- Sc10Ag2GeAsIr10 (space group P-3): ML-DFT (r2SCAN) plasma energy ħω_p 2.82 eV
- ordered RhGa₀.₂Al₀.₈ (space group R3m): ML-DFT (r2SCAN) plasma energy ħω_p 4.48 eV
- ordered Mg₁.₅Zn₄.₅Cu (space group Immm): ML-DFT (r2SCAN) plasma energy ħω_p 6.37 eV
- Nb₄O₅N₃ (space group Pmm2): ML-DFT (r2SCAN) plasma energy ħω_p 2.18 eV